ML-r2SCAN gives a neutral Se vacancy in SnBeAg2Se4 (I-4, No. 82) (Se-rich) an E_f of 1.7 eV.
ML-r2SCAN gives a neutral Ta vacancy in TaSc4C4 (C2/m, No. 12) (Ta-rich) an E_f of 6.5 eV.
ML-r2SCAN predicts that a neutral Ba vacancy in Ba3Be13F26 (I4mm) (Ba-rich) has an E_f of 5.2 eV.
ML-r2SCAN gives a neutral Ni vacancy in GaNi4Rh3 (I4/mmm, No. 139) (Ni-rich) an E_f of 1.3 eV.
ML-r2SCAN predicts that a neutral Ni vacancy in PdRhNi6 (P4/mmm, No. 123) (Ni-rich) has an E_f of 1.3 eV.
ML-r2SCAN gives a neutral Ca vacancy in Ga2Ni4Ca (I4/mcm, No. 140) (Ca-rich) an E_f of 3.1 eV.
ML-r2SCAN predicts that a neutral Al vacancy in AlMgY3S7 (P63, No. 173) (Al-rich) has an E_f of 6.2 eV.
ML-r2SCANh gives a neutral O vacancy in Al2SrO4 (P21, No. 4) (O-rich) an E_f of 6.5 eV.
ML-r2SCAN gives a neutral O vacancy in Li4O(O2) (Pnma) (O-rich) an E_f of 1.2 eV.
ML-r2SCAN+U+rVV10 gives a neutral O vacancy in C3H9F6N3O2V2 (P2221, No. 17) (O-rich) an E_f of 3.6 eV.
ML-r2SCAN predicts that a neutral Al vacancy in Al3Sn9Pd2 (P42/mnm) (Al-rich) has an E_f of 0.4 eV.
ML-r2SCAN predicts that a neutral Ga vacancy in Al3GaAs4 (P-43m, No. 215) (Ga-rich) has an E_f of 4.3 eV.
ML-r2SCAN+rVV10 predicts that a neutral Ag vacancy in GaAlAg2S4 (I-4, No. 82) (Ag-rich) has an E_f of 1.1 eV.
ML-r2SCAN+U predicts that a neutral Ca vacancy in Fe3YCa2O8 (P4/mmm, No. 123) (Ca-rich) has an E_f of 7.2 eV.
ML-r2SCAN gives a neutral Hf vacancy in HfSi2 (P6222, No. 180) (Hf-rich) an E_f of 4.2 eV.
ML-r2SCAN gives a neutral Ru vacancy in RuCa2O4 (Pbca, No. 61) (Ru-rich) an E_f of 2.1 eV.
ML-r2SCAN gives a neutral Au vacancy in AuLaSbS (R-3m, No. 166) (Au-rich) an E_f of 0.3 eV.
ML-r2SCAN predicts that a neutral Ge vacancy in SnPt6Ba2Ge (C2/m, No. 12) (Ge-rich) has an E_f of 2.5 eV.
ML-r2SCAN+U predicts that a neutral Fe vacancy in FeMnF5 (Cmcm, No. 63) (Fe-rich) has an E_f of 6.5 eV.
ML-r2SCAN predicts that a neutral O vacancy in Na3AlV2O8 (Pnnm) (O-rich) has an E_f of 5.1 eV.
ML-r2SCAN gives a neutral Sn vacancy in SnNbS2 (P63/mmc) (Sn-rich) an E_f of 0.6 eV.
ML-r2SCAN gives a neutral La vacancy in La3Pd4Si4 (Immm) (La-rich) an E_f of 4.4 eV.
ML-r2SCAN+rVV10 gives a neutral Se vacancy in CdMgSe2 (Cm, No. 8) (Se-rich) an E_f of 3.3 eV.
ML-r2SCAN predicts that a neutral N vacancy in Nb7CN3 (C2/m, No. 12) (N-rich) has an E_f of 2.9 eV.
ML-r2SCAN gives a neutral O vacancy in GaLaBa2O5 (P1, No. 1) (O-rich) an E_f of 4.6 eV.
ML-r2SCAN gives a neutral In vacancy in WTiInN2 (Amm2, No. 38) (In-rich) an E_f of 0.4 eV.
ML-r2SCAN+rVV10 predicts that a neutral Be vacancy in BeCdS2 (I-42d, No. 122) (Be-rich) has an E_f of 5.1 eV.
ML-r2SCAN gives a neutral Pd vacancy in NbPd9Ga2 (P4/mmm) (Pd-rich) an E_f of 1.3 eV.
ML-r2SCAN predicts that a neutral Zr vacancy in ZrZnMn (Cccm) (Zr-rich) has an E_f of 3.1 eV.
ML-r2SCAN predicts that a neutral vanadium vacancy in Y2VO8As (I-4m2, No. 119) (V-rich) has an E_f of 13.9 eV.
ML-r2SCAN predicts that a neutral Si vacancy in BaSiO3 (P-1, No. 2) (Si-rich) has an E_f of 12.2 eV.
ML-r2SCAN+rVV10 gives a neutral Te vacancy in Bi3Sr3Ba4ScTe3 (P21/m, No. 11) (Te-rich) an E_f of 4.7 eV.